Machine-learning estimates, not calculations

ML-estimated r²SCAN+rVV10 run on Pm-3m Cu3Au(100) on Fm-3m TiN(100) finished: work of separation = 1.98 J/m2
ML-estimated r²SCAN+rVV10 run on Nb(110) coating on C54-type TiSi₂(010) (remark: this method has passed no lab check, and failed one on pairs that react) finished: work of separation = 3.93 J/m2